Output of a DFT surrogate (not first-principles results):

ML-DFT (r2SCAN) predicts that crystalline Ta3Mo on an a-ZrO2 substrate, with 4.5 interfacial O atoms per nm² (remark: a learned potential made the glass) has an unrelaxed work of adhesion of 3.4 J/m2. an ML model of the study of adsorption in HSE06 (starting from r2SCAN+rVV10's structures) gives orthorhombic Cr4SeS5 (0 1 0) (Iba2) an E_ads(S) from HSE06 of 0.0 eV. an ML model of an optimally tuned hybrid with spin-orbit coupling gives monoclinic AmAlRa2O5 (P21) an estimated energy gap of 3.4 eV. ML-r2SCAN with HSE06 band edges gives a PtSi contact to 4H-SiC(000-1) (remark: this method failed a lab check) a Schottky barrier Φn of 1.4 eV. ML-r2SCAN+rVV10 with HSE06 band edges predicts that Mg on the Cu site in tetragonal CdCuAgGeSe4 (I-4) (in the growth regime where the defect forms most readily) (remark: further charges may be stable) has a formation energy (EF = Eg/2) of 0.3 eV. ML-DFT (r2SCAN) gives CsKU2MoO10 (P-1) an estimated energy gap of 2.4 eV. ML-DFT (r2SCAN) gives amorphous Si74Ta17Y9 oxide (remark: a learned potential made the glass) an energy of formation of -3.0 eV per atom. ML-r2SCAN with HSE06's shift gives glassy 78.2ZrO2-14.9Ga2O3-6.9TiO2 (mol%) (remark: a learned potential made the glass; this method failed a lab check) an estimated E_Tauc of 4.7 eV.